Output of a DFT surrogate:

Task: estimate the ML-r2SCAN result for MFM-300(V) (C16H8O10V2).
Answer: modulus of rigidity 14.3 GPa

Q: What does ML-r2SCAN give for PdNiFr4SbP3 (P21/m)?
A: The modulus of rigidity is 7.1 GPa.

Task: estimate the ML-r2SCAN result for Au2IrSc5 (Pbam).
Answer: modulus of rigidity 31.5 GPa

Task: estimate the ML-r²SCAN+rVV10 result for C5H6MnN8 (Fdd2).
Answer: modulus of rigidity 7.8 GPa

Task: estimate the ML-r²SCAN+rVV10 result for In16Sb16Pt31C (Pmm2).
Answer: modulus of rigidity 40.9 GPa

Q: What does ML-r2SCAN give for Zn7Ag9B2Mo6Au2 (P4/mmm)?
A: The modulus of rigidity is 51 GPa.

Q: What does ML-r²SCAN+rVV10 give for Sn2Ni2NbSc (R3m)?
A: The modulus of rigidity is 80 GPa.

Task: estimate the ML-r²SCAN+U result for PtWO4 (Pmmn).
Answer: modulus of rigidity 45.0 GPa